Values estimated by a neural network for known or invented materials.

[ML-r2SCAN] Zn2SiS4 [Pnma], temp. 300 K: 50% thermal conductivity accumulation frequency = 41 cm⁻¹
[ML-r2SCAN] Fe4N3 [Cmcm]: imaginary part of the interband dielectric function at 0.5 eV = 43
[ML-r2SCAN] PtPd8 [I4/mmm]: product of electrical resistivity ρ and carrier mean free path λ = 6.4 ×10⁻¹⁶ Ω m²
[ML-PBEsol+U] HfNbO4 [I41md]: max. thickness-shear k² = 0 %